ML-r²SCAN+rVV10 gives BiPTe2 (P3m1) an ε″ (interband, 3 eV) of 21.0.

ML-r2SCAN predicts that Cs2SrS2 (P-3m1) has a n of 1.94.

ML-r²SCAN+rVV10 predicts that Ho4SnSbS2 (P2/m) has a wavelength of the reflectance dip of 571 nm.

ML-r²SCAN+U gives Co3Sr2O8 (P-1) a zero-point energy (ZPE) of 72.3 meV/atom.